Estimated by a model fitted to DFT

## monoclinic MoO$_{2}$ (10$\bar{1}$)/trigonal AlPO$_{4}$ (10$\bar{1}$0) stack
ML-r2SCAN+rVV10 results
remark: this method failed a lab check: work of separation
work of separation: 1.31 J/m²